A fitted model's guesses for real and hypothetical materials (not first-principles results).

Within ML-r2SCAN, amorphous Mg82Si14Ti4 oxynitride with 24% N (remark: a learned potential made the glass) is found to have a formation energy of -2.35 eV/atom.
Within ML-r2SCAN, melt-quenched amorphous Si0.9Mg0.1O1.11N0.52 (remark: a learned potential made the glass) is found to have a formation energy of -2.22 eV/atom.
amorphous As17Si35Se12S36 was studied in ML-r²SCAN+D3 (remark: a learned potential made the glass), where its formation energy equals -0.34 eV/atom.
melt-quenched amorphous Ge0.7Al0.22Sr0.08O1.1N0.47 was studied in ML-r2SCAN (remark: a learned potential made the glass), where its formation energy equals -1.88 eV/atom.
Within ML-r²SCAN+D3, melt-quenched amorphous S70Si25As5 (remark: a learned potential made the glass) is found to have a formation energy of -0.49 eV/atom.
Within ML-r2SCAN, melt-quenched amorphous Sc0.51Y0.26Si0.23ON0.41 (remark: a learned potential made the glass) is found to have a formation energy of -2.89 eV/atom.
amorphous Ge64Sc32Mg4 oxynitride with 22% N was studied in ML-r2SCAN (remark: a learned potential made the glass), where its formation energy equals -2.18 eV/atom.
Within ML-r²SCAN+D3, melt-quenched amorphous Te82As10Sb8 (remark: a learned potential made the glass) is found to have a formation energy of 0.10 eV/atom.